ML estimates for materials that may not exist (not first-principles results):

Crystal, Theory, Remark, Result
"AlAs₀.₁₈₇₅P₀.₈₁₂₅/AlP interface, coherently strained to (001)-oriented GaAs", ML-HSE06 + SOC, this method failed a lab check, hole barrier from the first layer into the second 0.08 eV
AlPO₄(10−12) with a Sb(0001) overlayer, ML-r2SCAN+rVV10 with HSE06 band edges, -, electron barrier 2.64 eV